{"compound": "rhombohedral AlGeSe", "space_group": "#166", "method": "ML-r²SCAN+rVV10", "electron mass (in the ab plane) [m_e]": 0.33}